ML-r2SCAN meta-GGA gives amorphous Al75La17Ta8 oxide (remark: a learned potential made the glass) a form. energy of -3.24 eV/atom.
ML-r2SCAN+D3 predicts that a-As–S (53 at.% As and 47 at.% S) (remark: a learned potential made the glass) has a form. energy of -0.01 eV/atom.